The H_i defect in Ca2Mg2CrCd4S9 (space group P-1, No. 2) was studied in ML-HSE06 hybrid DFT (remark: further charges may be stable), where its (+1/0) charge transition level above the VBM equals 1.0 eV.

Within ML-HSE06 hybrid DFT, the V_S defect in Sb2SiS5 (space group C2/c, No. 15) (remark: further charges may be stable) is found to have a (0/−1) charge transition level above the VBM of 2.1 eV.

Within ML-r2SCAN+rVV10 with HSE06 band edges, a Na2PtO2 (001)/ScPdSb (110) junction is found to have a valence band discontinuity ΔE_v (positive if higher in the film) of -2.0 eV.

The (110) face of BaTe (barium telluride) (space group Fm-3m, No. 225) (from the bulk band edges) was studied in ML-r2SCAN+rVV10, where its E_vac − E_VBM equals 4.6 eV.

a-LuTaO4 on 4H-SiC was studied in ML-r2SCAN with hybrid band edges (remark: a learned potential made the glass; this method failed a lab check), where its conduction band offset (insulator relative to the semiconductor) equals 0.4 eV.

InAlP2 (001) contacted by ScPd was studied in ML-r2SCAN meta-GGA, where its interfacial energy σ equals -0.2 J/m².

Within ML-r2SCAN meta-GGA, Ba3In2Se6 (space group C2/c, No. 15) (at a temperature of 300 K) is found to have a lattice thermal conductivity κ_l in the absence of isotopic disorder of 0.6 W/(m·K).

CdZnTe2 (001) contacted by ScRh was studied in ML-r2SCAN meta-GGA, where its interfacial energy σ equals 0.4 J/m².

Within ML-r2SCAN meta-GGA, HoIn (space group Cmcm, No. 63) is found to have a shear modulus of 34 GPa.

The As_i defect in AgScP2Se6 (space group P-31c, No. 163) (Δμ at the growth limit of lowest defect ΔH_f) was studied in ML-r2SCAN+rVV10 with HSE06 band edges (remark: further charges may be stable), where its formation energy with the Fermi level at midgap equals 1.8 eV.

Ti3Al2Ni27As4 (space group Pm, No. 6) was studied in ML-r2SCAN meta-GGA, where its plasma energy equals 1.9 eV.

Within ML-HSE06 hybrid DFT, Ba3Ga4O9(02-21) surface (space group R-3m, No. 166) (from the bulk band edges) is found to have an E_vac − E_VBM of 6.0 eV.

R-3m CdCl2(0001) on R3m MoS2(0001) was studied in ML-r2SCAN+rVV10 with HSE06 band edges, where its valence band discontinuity ΔE_v (positive if higher in the film) equals -3.1 eV.

the Ru (11-20)–ML MoS2 interface was studied in ML-r2SCAN+rVV10, where its ideal work of separation (unrelaxed) equals 2.3 J/m².

Within ML-r2SCAN meta-GGA, Cu24Al7Sn (space group I4/mmm, No. 139) is found to have a K_0 of 148 GPa.

Within ML-r2SCAN meta-GGA, a film of Be3Mo on a-HfSiO4 (remark: a learned potential made the glass; this method failed a lab check) is found to have a WF_eff of 4.0 eV.